Estimates, from a fitted model

For each compound: ML-estimated band gap E_g [electron volts]; ML-estimated point of fusion [K]; ML-estimated ΔH_f [eV/atom]
Ga3As2P is 1.83 1400 -0.46
Y3MoBr3O6 (#176) is 2.85 1500 -2.92
EuSnHgSe4 (#40) is 1.81 1100 -0.93
Cs0.3Rb0.7I is 5.74 860 -1.74
Mg0.94Cd0.06O is 6.47 2600 -2.99
Sc1.94Lu0.06Se3 (#70) is 1.46 1800 -1.91
CsAgIrS3 is 1.36 1100 -0.64
Ge2Te3 is 1.02 690 -0.12